Calculated results with some random noise added

Formula, Symmetry, Case, Method, Remark, Result
c-silicon, -, N-vacancy complex (N_Si–Va_Si), approximate hybrid DFT (HSE06), -, pairing energy (energy cost of separating the pair) for neutral pair from neutral constituents 2.68 eV
monoclinic HfO2, P21/c, W on Hf's site next to interstitial H, approximate hybrid DFT (HSE06), -, pairing energy (energy cost of separating the pair) for W_Hf⁺ + H_i⁺ -> (W_Hf–H_i)²⁺ -0.15 eV
beta-Ga2O3, C2/m, Li on Ga's site next to Zn on Ga's site, approximate hybrid DFT (HSE06), the host may rearrange around Li_Ga–Zn_Ga(+1), pairing energy (energy cost of separating the pair) for Fermi level at the host's own trapped hole's level 0.92 eV
alpha-gallium nitride, -, pair made of As substituting for N and Li at an interstitial site (As_N–Li_i), approximate hybrid DFT (HSE06), -, pairing energy (energy cost of separating the pair) for EF at midgap 0.59 eV